ML-r2SCAN predicts that Fe2Cu2O5 (C2/c, No. 15) has a bulk over shear modulus of 2.79.
ML-r2SCAN predicts that Ga2CuGe4O12 (P-1, No. 2) has a bulk over shear modulus of 2.10.
ML-r2SCAN gives V4AgW9C8Se (I4mm) a bulk over shear modulus of 1.73.
ML-r2SCAN gives Ti41GaC4O18 (R3m, No. 160) a bulk over shear modulus of 1.87.
ML-r2SCAN+U predicts that La2Mg3Zn3Co4F26 (Cc, No. 9) has a bulk over shear modulus of 2.48.
ML-r2SCAN predicts that ZrPdZnAl (I4mm, No. 107) has a bulk over shear modulus of 2.96.
ML-r2SCAN predicts that BaCo2InGa (I4mm) has a bulk over shear modulus of 1.81.
ML-r2SCAN gives Mg4Ti8MnGa3Co4Rh10 (Cmcm, No. 63) a bulk over shear modulus of 2.04.
ML-r2SCAN gives Zn4Mg3F14 (P-62m, No. 189) a bulk over shear modulus of 2.60.
ML-r2SCAN gives Y3Ag3Sb4 (I-43d, No. 220) a bulk over shear modulus of 2.01.
ML-r2SCAN gives AgZnIrF6 (P-31c) a bulk over shear modulus of 3.86.
ML-r2SCAN gives Li5MgMo3C6N2 (C2/m, No. 12) a bulk over shear modulus of 1.44.
ML-r2SCAN gives Ni5SiB (C2221) a bulk over shear modulus of 2.82.
ML-r2SCAN+U predicts that AlCrIrO6 (P42nm, No. 102) has a bulk over shear modulus of 1.98.
ML-r2SCAN+rVV10 predicts that Ca2Sn2S (Cmmm, No. 65) has a bulk over shear modulus of 1.97.
ML-r2SCAN predicts that La2Rh4AgGa3 (P-4m2) has a bulk over shear modulus of 4.36.
ML-r2SCAN predicts that Zr2IrSi (P21/m, No. 11) has a bulk over shear modulus of 2.53.
ML-r2SCAN gives ScRu5Al4 (P4/mmm, No. 123) a bulk over shear modulus of 2.09.
ML-r2SCAN predicts that LaSr2Co6 (P-3m1, No. 164) has a bulk over shear modulus of 2.31.
ML-r2SCAN gives LaNi6Ga4 (P-6m2) a bulk over shear modulus of 3.09.
ML-r2SCAN gives Mg4Sc3Al5CoCu3Pd3 (Imm2, No. 44) a bulk over shear modulus of 1.90.
ML-r2SCAN gives BaMgAg2 (P63/mmc, No. 194) a bulk over shear modulus of 2.23.
ML-r2SCAN predicts that Ba6Pt5O15 (P21/c, No. 14) has a bulk over shear modulus of 2.47.
ML-r2SCAN predicts that Fe4Ru5 (I4/mmm) has a bulk over shear modulus of 2.15.
ML-r2SCAN gives NbVRh6 (P-6m2, No. 187) a bulk over shear modulus of 2.04.
ML-r2SCAN predicts that Am3Sb(MoO4)6 (P2/m, No. 10) has a bulk over shear modulus of 1.96.
ML-r2SCAN gives Zr2AgZn3 (Cm, No. 8) a bulk over shear modulus of 2.05.
ML-r2SCAN+rVV10 gives La3Y2Bi3 (P63/mcm, No. 193) a bulk over shear modulus of 1.86.
ML-r2SCAN predicts that Sr12Mg3Ti2Nb4Sn (R3m, No. 160) has a bulk over shear modulus of 1.94.
ML-r2SCAN gives TbW2 (P63/mmc, No. 194) a bulk over shear modulus of 3.64.
ML-r2SCAN predicts that IrPdSn2 (P21212, No. 18) has a bulk over shear modulus of 2.64.
ML-r2SCAN predicts that BaY3Au4 (P4/mmm, No. 123) has a bulk over shear modulus of 2.83.